Estimates only: a machine-learned model predicted what each named method would give, and no value below is a calculation or measurement. Some random noise has been added.

Within surrogate r2SCAN+rVV10, the work of separation (relaxed, with the impurity staying on whichever surface gives the lower energy) for TaN-ended TaN(0001) (ε-TaN structure) coated with Na(110), with 2.1 atoms of C per square nanometre at the boundary (remark: this method has passed no lab check, and failed one on pairs that react) comes to about 2.0 J/m².
If you need the work of separation after relaxation for NiAl(110) on TaN(110) (rock salt structure) with Zr impurities at 7.3e14 cm⁻² where the two meet (remark: not checked against measurements), surrogate DFT (r2SCAN) gives 3.1 J/m².
Modelling GaN(11-20) (wurtzite type) coated with Sb(0001), with an amount of Mg equivalent to 3/4 ML at the boundary (remark: not checked against measurements) with surrogate DFT (r2SCAN), one finds that the separation energy per unit area (after relaxation, impurity kept on the side that minimizes the energy) is about 1.00 J/m².
Modelling the interface between NiAl(110) and N-ended TaN(10-12) (tungsten carbide structure) containing a sheet density of 5.8e14 F atoms per cm² (remark: this method has passed no lab check, and failed one on pairs that react) with surrogate r2SCAN+rVV10, one finds that the relaxed film-substrate work of separation is about 1.0 J/m².
If surrogate DFT (r2SCAN) is used for Bi(0001) in contact with Ta-ended TaB2(0001) (aluminium diboride type) across an interface containing 2.4e14 atoms/cm² of O (remark: not checked against measurements), the resulting relaxed adhesion energy (work per area to split the interface, minimized over which surface keeps the impurity) is about 1.41 J/m².
At the surrogate DFT (r2SCAN) level, the interfacial work of separation (both surfaces relaxed, impurity retained by the one that binds it more strongly) for a layer of Al3Sc(111) on a substrate of Al-ended Ta2AlC(0001) (211 MAX type) with 1.4e15 Al atoms per square centimetre sandwiched between them (remark: not checked against measurements) is 1.99 J/m².
Within the surrogate r2SCAN+rVV10 approximation, the interfacial work of separation for the Ru(0001)/B-ended ScB2(11-21) (aluminium diboride type) junction incorporating 3.2 atoms/nm² of H (remark: this method has passed no lab check, and failed one on pairs that react) takes the value 4.4 J/m².
As for Co(0001) bonded to SiO2(0001) (quartz structure) with 4.9e14 atoms/cm² of H in between (remark: this method failed a lab check: a work of adhesion's change between two substrates), the relaxed work of separation (cost per unit area of detaching the film, with the impurity on the more favourable face) with surrogate r2SCAN+rVV10 comes out at 0.4 J/m².
